# Values estimated by a neural network for materials that may not exist

ML-r2SCAN meta-GGA run on Ti73Si16P11 metallic glass (at.%) (remark: a learned potential made the glass) finished: ρ = 4.49 g/cm3
ML-r2SCAN meta-GGA run on a-Mg54B38C8 (at.%) (remark: a learned potential made the glass) finished: ρ = 2.27 g/cm3
ML-r2SCAN+rVV10 run on a-Ga12Ge46Te42 (at.%) (remark: a learned potential made the glass) finished: ρ = 5.42 g/cm3
ML-r2SCAN+rVV10 run on a-(Sc2O3)0.643(Al2O3)0.143(ZrO2)0.214 (remark: a learned potential made the glass) finished: ρ = 4.00 g/cm3
ML-r2SCAN meta-GGA run on Ta82Nb4B14 metallic glass (at.%) (remark: a learned potential made the glass) finished: ρ = 15.20 g/cm3
ML-r2SCAN+rVV10 run on a-(In2O3)0.513(Ga2O3)0.212(ZnO)0.23(Nb2O5)0.044 (remark: a learned potential made the glass) finished: ρ = 6.29 g/cm3
ML-r2SCAN+rVV10 run on a-(TeO2)0.675(P2O5)0.325 (remark: a learned potential made the glass) finished: ρ = 4.41 g/cm3
ML-r2SCAN+rVV10 run on a-HfO2–ZrO2–SiO2 (65 mol% HfO2, 34 mol% ZrO2, 1 mol% SiO2) (remark: a learned potential made the glass) finished: ρ = 8.08 g/cm3
ML-r2SCAN+rVV10 run on amorphous Sn41Ga41Ge18 oxide (remark: a learned potential made the glass) finished: ρ = 5.75 g/cm3
ML-r2SCAN+rVV10 run on a-ZnO–SnO2–In2O3 (50 mol% ZnO, 45.8 mol% SnO2, 4.2 mol% In2O3) (remark: a learned potential made the glass) finished: ρ = 6.30 g/cm3
ML-r2SCAN+rVV10 run on amorphous Mo82Zr18 oxide (remark: a learned potential made the glass) finished: ρ = 4.70 g/cm3
ML-r2SCAN+rVV10 run on a-Sc47Ge21Si15As17 (at.%) (remark: a learned potential made the glass) finished: ρ = 4.28 g/cm3
ML-r2SCAN meta-GGA run on amorphous Fe58B16Co21Ta5 (remark: a learned potential made the glass) finished: ρ = 8.44 g/cm3
ML-r2SCAN+rVV10 run on amorphous Ag36Y34Au30 oxynitride with 48% N (remark: a learned potential made the glass) finished: ρ = 7.58 g/cm3
ML-r2SCAN+rVV10 run on a-Ge26Te11Se63 (at.%) (remark: a learned potential made the glass) finished: ρ = 4.32 g/cm3
ML-r2SCAN meta-GGA run on amorphous Zr55Ir33Bi12 (remark: a learned potential made the glass) finished: ρ = 10.80 g/cm3
ML-r2SCAN meta-GGA run on amorphous Co42B24Fe26Cr8 (remark: a learned potential made the glass) finished: ρ = 7.69 g/cm3
ML-r2SCAN+rVV10 run on a-(GeO2)0.558(TeO2)0.253(SiO2)0.137(La2O3)0.053 (remark: a learned potential made the glass) finished: ρ = 4.48 g/cm3
ML-r2SCAN+rVV10 run on amorphous Si91Sn9 oxide (remark: a learned potential made the glass) finished: ρ = 2.55 g/cm3
ML-r2SCAN+rVV10 run on amorphous Mo67Ge26Si7 oxide (remark: a learned potential made the glass) finished: ρ = 4.21 g/cm3
ML-r2SCAN+rVV10 run on a-SnO2–P2O5 (93 mol% SnO2, 7 mol% P2O5) (remark: a learned potential made the glass) finished: ρ = 5.96 g/cm3
ML-r2SCAN meta-GGA run on Mo56Ti20Al15Nb9 metallic glass (at.%) (remark: a learned potential made the glass) finished: ρ = 7.72 g/cm3
ML-r2SCAN+rVV10 run on a-Zn0.62B0.38O0.45N0.49 (remark: a learned potential made the glass) finished: ρ = 4.26 g/cm3
ML-r2SCAN meta-GGA run on Mo73Si9P18 metallic glass (at.%) (remark: a learned potential made the glass) finished: ρ = 8.64 g/cm3